Nb3Y2Co3 (Cmcm) by ML-DFT (r2SCAN) => luminous transmittance T_lum for a 10 nm thin film 16.6 %